ML estimates for materials that may not exist (not calculations).

compound  functional  remark  work per unit area to separate the interface into two free surfaces [J/m²]
Fm-3m GeTe(110)/P4/nmm BiOI(001) interface  ML-r2SCAN+rVV10  this method failed a lab check  0.3
P-6m2 MoP(10-11)/Cmc21 Mg2PN3(100) interface  ML-r2SCAN+rVV10  this method failed a lab check  1.7
Fd-3m Si(100) on P21/c GeS2(001)  ML-r2SCAN+rVV10  this method failed a lab check  1.0
Fd-3m ZrMo2(111)/R-3m CaCN2(11-20) interface  ML-r2SCAN+rVV10  this method failed a lab check  1.8
P63/mmc La(0001)/I4/mmm Sr3Ti2O7(001) interface, fit 2  ML-r2SCAN+rVV10  this method failed a lab check  1.3
I4/mmm Hf3Te2(001)/R-3 BiI3(01-12) interface, fit 3  ML-r2SCAN+rVV10  this method failed a lab check  0.2
Imma SiB3(110)/Immm CsS(101) interface  ML-r2SCAN+rVV10  this method failed a lab check  1.3
P213 CoSi(110)/P63/mmc MnBi(10-11) interface, fit 3  ML-r2SCAN+rVV10  this method failed a lab check  2.1